According to ML-r2SCAN+rVV10 with HSE06 band edges, C2/m SrBi2O4(100) on Imma Ca3GeO(121) has a barrier height for holes going from SrBi$_{2}$O$_{4}$ to Ca$_{3}$GeO of -3.6 eV.
According to ML-r2SCAN+rVV10 with HSE06 band edges, the BaO-terminated BaTiO$_{3}$(001)/Pt(001) interface has an electron injection barrier of 1.9 eV.
At the ML-HSE06+SOC level, GaSb/Al0.75Ga0.25Sb on Al0.9375Ga0.0625Sb(001) (remark: this method failed a lab check) shows a barrier height for holes going from GaSb to Al$_{0.75}$Ga$_{0.25}$Sb of 0.4 eV.
At the ML-r2SCAN level, amorphous Nb-La-O (cation ratio Nb:La = 59:41) (remark: a learned potential made the glass) shows a dielectric constant κ (static) of 23.